A fitted model's guesses for materials that may not exist (not calculations).

Within ML-r2SCAN+rVV10, CuHgCdZnAlSe5 in P1 is found to have a shear modulus μ of 21.5 GPa.
Within ML-r2SCAN+rVV10 with HSE06 band edges, substitutional Li on the Sr site in SrTe in Fm-3m (at the allowed chemical potentials that minimize its formation energy) (remark: further charges may be stable) is found to have a formation energy with the Fermi level at midgap of 0.34 eV.
Within ML-DFT-r2SCAN, Y3MgZn2Cu3 in Cmmm is found to have an intraband plasma frequency of 4.15 eV.
a-HfO2 covered by ReZr was studied in ML-DFT-r2SCAN (remark: a learned potential made the glass; this method failed a lab check), where its metal gate effective work function equals 3.54 eV.